# Predictions of a model fitted to DFT for known or invented materials (not simulated directly)

ML-r2SCAN gives BaRh3In2 in Cmcm an ε″(633 nm) of 15.8. ML-r2SCAN gives Mn4Sb3Te8 in R-3m an ε″(633 nm) of 28.4. ML-r2SCAN gives CrInMnTa in F-43m an ε″(633 nm) of 23.8. ML-r2SCAN gives NbZn6 in Fm-3m an ε″(633 nm) of 12.3. ML-r2SCAN gives Ho4InPt7Th8 in C2 an ε″(633 nm) of 21.5. ML-r2SCAN gives ordered ScMg0.8Zn0.2 in P4/mmm an ε″(633 nm) of 16.3. ML-r2SCAN gives Bi4Pt3Te2 in P31m an ε″(633 nm) of 22.8. ML-r2SCAN gives Al6Cu2P in C2/m an ε″(633 nm) of 32.8. ML-r2SCAN gives B2Cu3Ir8Zn3 in Pmmm an ε″(633 nm) of 14.5. ML-r2SCAN gives Ag9Al2Sr in P6/mmm an ε″(633 nm) of 7.7. ML-r2SCAN predicts that BaGa3NiPd2Sc2 in Amm2 has an ε″(633 nm) of 17.1. ML-r2SCAN predicts that NbSi2Ti3 in I4/mmm has an ε″(633 nm) of 23.0. ML-r2SCAN gives Ca4Al3Si in Pmm2 an ε″(633 nm) of 15.0. ML-r2SCAN predicts that Al3Ga3Mo2Pt2Rh2 in I4mm has an ε″(633 nm) of 20.9. ML-r2SCAN predicts that BiIn12Si6 in R-3m has an ε″(633 nm) of 30.4. ML-r2SCAN+rVV10 predicts that AgCa2S3 in Cmcm has an ε″(633 nm) of 0.4. ML-r2SCAN gives Al2Ba2Mn3Si3Sr in Pca21 an ε″(633 nm) of 14.8. ML-r2SCAN gives CrIr3 in Pmmn an ε″(633 nm) of 39.9. ML-r2SCAN predicts that Ag10FeTh2 in Pbam has an ε″(633 nm) of 16.3. ML-r2SCAN predicts that B3Zr2 in Cmcm has an ε″(633 nm) of 17.5. ML-r2SCAN gives FeIr3Sn in Pm-3m an ε″(633 nm) of 36.2. ML-r2SCAN+rVV10 gives ClNNp in R-3m an ε″(633 nm) of 3.1. ML-r2SCAN gives Cu4Sb3S8 in R-3m an ε″(633 nm) of 7.1. ML-r2SCAN gives Cu2Pt2Sn in Cmmm an ε″(633 nm) of 16.8.